# Neural-network predictions for possibly hypothetical materials

HfMoN2 (102) (P4/mmm, no. 123); ML-r2SCAN; adsorption energy of Cl by r2SCAN: -2.31 eV
Y2B4In (110) (Pbam, no. 55); ML-r2SCAN; adsorption energy of NH2 by r2SCAN: -1.67 eV
V2CoAl (I4/mmm), (101) surface; ML-RPBE; adsorption energy of Cl by RPBE: -1.94 eV
Mo2GeAs (0001) (P63/mmc, no. 194); ML-RPBE; adsorption energy of CO by RPBE: -1.78 eV
Mg5AgIn (001) (P4/mmm, no. 123); an ML model of the study of adsorption in HSE06+D4 (starting from r2SCAN's structures); adsorption energy of H by HSE06+D4: -0.21 eV
Pt2HfAl (110) (Fm-3m, no. 225); ML-r2SCAN; adsorption energy of O by r2SCAN: -1.90 eV
Ca3Zr4O4 (10-10) (P-3m1, no. 164); ML-RPBE; adsorption energy of H by RPBE: -0.95 eV
Ba4PdSn (C2/c), (11-2) surface; ML-RPBE; adsorption energy of H by RPBE: -0.47 eV